Task: estimate the ML-r²SCAN result for TiO in Fm-3m.
Answer: average linear thermal expansion coefficient at 300 K 8.3 ppm/°C

Q: What does ML-r2SCAN+rVV10 give for Pmn21 Cu2MgSiSe4(010) on P63mc CdS(11-20) (remark: this method failed a lab check)?
A: The work of separation (WoS) is 0.45 J m-2.

Q: What does ML-r²SCAN give for neutral Va_Co in VFeCoGa intermetallic in F-43m (Co-rich)?
A: The formation enthalpy is 1.13 eV.

Q: What does ML-HSE give for CdFe2Mo2O10 (cadmium iron molybdenum oxide) in P21/c?
A: The electronic contribution to the dielectric constant is 4.16.

Task: estimate the ML-r²SCAN result for a dilute Sn solute in Zr in Im-3m.
Answer: ΔH_sol (elemental solute reference) -1.39 eV

Task: estimate the ML-r2SCAN with HSE06 band edges result for Pr_Y in SrY2S4 (strontium yttrium sulfide) in Pnma (growth conditions giving the lowest defect formation energy) (remark: further charges may be stable).
Answer: formation energy with the Fermi level at midgap 0.16 eV

Task: estimate the ML-r²SCAN result for C5H9NO6P2S in P-1 (absolute temperature 300 K).
Answer: lattice thermal conductivity κl in the absence of isotopic disorder 1.56 W m-1 K-1

Q: What does ML-HSE give for SeO3 in Amm2?
A: The estimated energy band gap is 4.20 eV.

Task: estimate the ML-r2SCAN with HSE06's shift result for Ge–Te–Se–S glass (21 at.% Ge, 26 at.% Te, 28 at.% Se and 25 at.% S) (remark: a learned potential made the glass; this method failed a lab check).
Answer: estimated Tauc optical gap 1.23 eV

Q: What does ML-r2SCAN+rVV10 give for lead aluminum oxide glass (Al/(Pb+Al) = 0.09) (remark: a learned potential made the glass)?
A: The elastic modulus is 32.0 GPa.

Q: What does ML-r²SCAN give for a-Al2O3 covered by crystalline Nb3AlN4, with 4.5 O/nm² at the interface (remark: a learned potential made the glass; this method failed a lab check)?
A: The eWF is 4.74 eV.

Task: estimate the ML-r2SCAN+rVV10 with HSE06 band edges result for Y_Sr in AsSSrY in R3m (growth conditions giving the lowest defect formation energy) (remark: further charges may be stable).
Answer: formation energy with the Fermi level at midgap -0.46 eV